a-Ta0.44P0.46Te0.1 | ML-r²SCAN with HSE06's shift (remark: a learned potential made the glass; this method failed a lab check) | estimated Tauc gap: 2.30 eV
face-centered cubic Ni, (111) surface plane | ML-RPBE | adsorption energy of OOH by RPBE: 3.42 eV
amorphous silicon yttrium oxynitride (Y/(Si+Y) = 0.19, N/(N+O) = 0.2) | an ML model of a learned potential | density: 2.98 g/cm³
tetragonal PtPbO4 (I41/a), neutral O vacancy, μ_O at the O-rich limit | ML-r²SCAN | defect formation energy: 1.33 eV
I4/mmm Ba2SnO4(001) on P-4m2 CdZnTe2(100) [zincblende (110)] | ML-r²SCAN+rVV10 with HSE06 band edges | valence offset (film less substrate): -1.51 eV
P-6m2 MoP(10-11) on top of F-43m ZnS(110) | ML-r²SCAN+rVV10 with HSE06 band edges (remark: this method failed a lab check) | electron barrier: 1.35 eV
monoclinic ZnCs4O3 (Cc) | ML-r²SCAN | static permittivity: 11.7
CdTe(001)–HfGe2 interface | ML-r²SCAN | interface energy: 0.29 J/m²
monoclinic ordered Cs1.5K0.5S (P21/m), temperature: 300 | ML-r²SCAN+rVV10 | mean lattice thermal conductivity with one isotope of each element at 300 K by the Boltzmann equation in r2SCAN: 0.56 W/(m K)
amorphous silicon zirconium boron oxynitride (Zr/(Si+Zr+B) = 0.14, B/(Si+Zr+B) = 0.12, N/(N+O) = 0.19) | ML-r²SCAN (remark: a learned potential made the glass) | static dielectric constant: 5.88
PaFe2Al (Fm-3m) | ML-r²SCAN | energy of formation: -0.02 eV per atom
tetragonal ScInMgTe4 (I-4) | ML-DD-r²SCANH with spin-orbit coupling | estimated band gap: 2.39 eV